Estimated by a model fitted to DFT

Calculations on the P_N-N_Al associate in AlN with estimated HSE06 yield a pair binding energy (neutral defects, energy cost of separating the pair) of 2.69 eV.
Calculations on C on N's site next to interstitial Li in β-Si3N4 (space group P63/m) with ML-estimated HSE06 yield a pair binding energy (C_N^{•} + Li_i^{•} ⇌ (C_N-Li_i)^{••}, energy cost of separating the pair) of -0.67 eV.
Calculations on the N_Si-B_Si associate in 4H-SiC with surrogate HSE06 yield a pair binding energy (Fermi level at the conduction band minimum, energy cost of separating the pair) of -0.19 eV.
Calculations on the v_Ga-Mo_Ga associate in GaN with estimated HSE06 yield a pair binding energy (neutral defects, energy cost of separating the pair) of 3.75 eV.
With surrogate HSE06, we obtain for the Na_i-Al_Hf associate in monoclinic HfO2 (space group P21/c) a pair binding energy (Al_Hf^{×} + Na_i^{•} ⇌ (Al_Hf-Na_i)^{•}, energy cost of separating the pair) of 0.84 eV.
With surrogate HSE06, we obtain for the Mn_i-Pt_C associate in C (space group Fd-3m) a pair binding energy (Fermi level at the conduction band minimum, energy cost of separating the pair) of 3.36 eV.
With surrogate HSE06, we obtain for Zn on La's site next to interstitial K in hexagonal La2O3 (space group P-3m1) a pair binding energy (Zn_La^{×} + K_i^{•} ⇌ (Zn_La-K_i)^{•}, energy cost of separating the pair) of 0.67 eV.
Calculations on the P_O-Al_Zr associate in m-ZrO2 with ML-predicted HSE06 yield a pair binding energy (neutral defects, energy cost of separating the pair) of 3.32 eV.